Surrogate-model predictions

{"compound": "Pa-3 CuS2(100) on Cmcm YGe3(021)", "method": "ML-predicted r²SCAN+rVV10", "work of separation W_sep [J m⁻²]": 1.14}
{"compound": "Pm-3m PdCu3(111) on Cmcm CaAg(010)", "method": "ML-predicted r²SCAN+rVV10", "work of separation W_sep [J m⁻²]": 2.27}
{"compound": "tetragonal Mo2B(001) on top of anti-ThCr2Si2-type La2BiO2(101)", "method": "ML-predicted r²SCAN+rVV10", "work of separation W_sep [J m⁻²]": 2.27}
{"compound": "cubic GaN(100) on top of rhombohedral Ca2PI(10-14)", "method": "ML-predicted r²SCAN+rVV10", "work of separation W_sep [J m⁻²]": 2.12}